Sr2LaMn2TaO8 (space group P-1) by ML-r2SCAN meta-GGA => formation energy with SOC -3.0 eV per atom
Ta6Mo (space group R-3) by ML-r2SCAN meta-GGA => formation energy with SOC 0.0 eV per atom
Ho1 Te2 Tl1 (space group R-3m) by ML-r2SCAN+rVV10 => formation energy with SOC -1.2 eV per atom
As1 Hf3 N6 (space group Cmc2_1) by ML-r2SCAN meta-GGA => formation energy with SOC -1.2 eV per atom
Cs1 Eu1 F8 Pu1 (space group C2/m) by ML-r2SCAN meta-GGA => formation energy with SOC -3.8 eV per atom
Cl6 Cs5 Cu3 I2 (space group Cmcm) by ML-r2SCAN+rVV10 => formation energy with SOC -1.6 eV per atom
Ca2Co2Ga3 (space group C2/m) by ML-r2SCAN meta-GGA => formation energy with SOC -0.3 eV per atom
Br36 Cu5 Mn10 Pd1 Pt2 (space group C2/m) by ML-r2SCAN+U+rVV10 => formation energy with SOC -0.8 eV per atom
La1 O4 Sm2 Te1 (space group P-31m) by ML-r2SCAN meta-GGA => formation energy with SOC -3.3 eV per atom
Be2 Cd1 Mg1 Te4 (space group P-1) by ML-r2SCAN+rVV10 => formation energy with SOC -0.6 eV per atom
Hf1 Pd3 Y2 (space group P-3m1) by ML-r2SCAN meta-GGA => formation energy with SOC -0.8 eV per atom
Sc3Co2ZnIn3 (space group P-6) by ML-r2SCAN meta-GGA => formation energy with SOC -0.4 eV per atom